Calculated results with some random noise added

{"formula": "w-aluminium nitride", "case": "O incorporated on the N sublattice next to Si incorporated on the Al sublattice", "xc": "approximate HSE06", "remark": "at or just beyond a band edge in HSE06", "ε(-/2-) − E_v [eV]": 5.93}
{"formula": "monoclinic hafnium(IV) oxide", "sg": "P21/c", "case": "S incorporated on the O sublattice next to Ta incorporated on the Hf sublattice", "xc": "approximate HSE06", "remark": "the host may rearrange around S_O–Ta_Hf(+7); S_O–Ta_Hf(+7) may not be converged; S_O–Ta_Hf(+5) may not be converged; the host may rearrange around S_O–Ta_Hf(+5); a level of S_O–Ta_Hf may be missing", "ε(7+/5+) − E_v [eV]": 0.27}
{"formula": "hexagonal La2O3", "sg": "P-3m1", "case": "Ge on La's site next to interstitial O", "xc": "approximate HSE06", "remark": "the host may rearrange around Ge_La–O_i(-3)", "ε(-/3-) − E_v [eV]": 3.62}
{"formula": "alpha-aluminum(III) oxide", "case": "Ge incorporated on the Al sublattice next to N incorporated on the O sublattice", "xc": "approximate HSE06", "ε(0/2-) − E_v [eV]": 6.63}